Neural-network predictions for possibly hypothetical materials (not calculations).

Calculations on BaAg2SnS4 (I222) (at 300 K) with ML-r2SCAN yield a lattice contribution to thermal conductivity in the isotopically pure limit of 0.82 W m-1 K-1.
Calculations on Ba2Ag2Se5 (Pnma) (at 300 K) with ML-r2SCAN+rVV10 yield a lattice contribution to thermal conductivity in the isotopically pure limit of 0.64 W m-1 K-1.
Calculations on magnesium dimolybdate (P21) with ML-r2SCAN yield an average LTC at 300 K excluding isotope scattering, from r2SCAN Boltzmann transport calculations of 0.94 W m-1 K-1.
Calculations on KAs3O8 (P-3) with ML-r2SCAN yield an average LTC at 300 K excluding isotope scattering, from r2SCAN Boltzmann transport calculations of 2.71 W m-1 K-1.
With ML-r2SCAN+rVV10, we obtain for LiBe2GaTe4 (I-42m) an average LTC at 300 K excluding isotope scattering, from r2SCAN Boltzmann transport calculations of 15.7 W m-1 K-1.
Calculations on CsYMnSe3 (Cmcm) with ML-r2SCAN+rVV10 yield an average LTC at 300 K excluding isotope scattering, from r2SCAN Boltzmann transport calculations of 1.66 W m-1 K-1.
Calculations on cesium guanidinate (Pnma) with ML-r2SCAN yield an average LTC at 300 K excluding isotope scattering, from r2SCAN Boltzmann transport calculations of 1.15 W m-1 K-1.
Calculations on Ba2SrO3 (Fddd) (T = 300 K) with ML-r2SCAN yield a lattice contribution to thermal conductivity in the isotopically pure limit of 2.36 W m-1 K-1.